Estimated by a model fitted to DFT

Task: estimate the ML-r2SCAN+rVV10 result for Cmcm ZrGe2(001) on Pmmn RuB2(100).
Answer: work of separation 2.61 J/m^2

Task: estimate the ML-r2SCAN+rVV10 result for Sb2Te2Se(0001) with a WTe2(001) overlayer (remark: this method failed a lab check: work of separation).
Answer: work of separation 0.27 J/m^2

Task: estimate the ML-r2SCAN+rVV10 result for 6H SiC(0001)A with a SnS2(0001) overlayer.
Answer: work of separation 1.02 J/m^2

Q: What does ML-r2SCAN+rVV10 give for MnAl(001) with a ZrS(001) overlayer?
A: The work of separation is 1.63 J/m^2.

Q: What does ML-r2SCAN+rVV10 give for ZnSe(111)A with a Zn(0001) overlayer (remark: this method failed a lab check: work of separation)?
A: The work of separation is 0.58 J/m^2.

Task: estimate the ML-r2SCAN+rVV10 result for an Al3Sc(111) coating on wurtzite-type ZnO(11−20) (remark: this method failed a lab check: a work of adhesion's change between two substrates).
Answer: work of separation 1.97 J/m^2

Task: estimate the ML-r2SCAN+rVV10 result for P6/mmm NbAu2(10-11) on Cmcm Pd3Te2(010).
Answer: work of separation 2.49 J/m^2

Task: estimate the ML-r2SCAN+rVV10 result for P63/mmc La(0001) on I4/mmm In(101).
Answer: work of separation 2.07 J/m^2

Task: estimate the ML-r2SCAN+rVV10 result for cubic GaN(111)A with a K2SO4(100) overlayer.
Answer: work of separation 0.35 J/m^2

Q: What does ML-r2SCAN+rVV10 give for AgScSe2(10-10) with a CaF2(111) overlayer?
A: The work of separation is 0.69 J/m^2.

Q: What does ML-r2SCAN+rVV10 give for W2C(010) with a Ru7B3(10-10) overlayer?
A: The work of separation is 5.21 J/m^2.

Q: What does ML-r2SCAN+rVV10 give for Fm-3m Au(100) on R-3m Sr3P2O8(01-12) (remark: this method failed a lab check: work of separation)?
A: The work of separation is 0.68 J/m^2.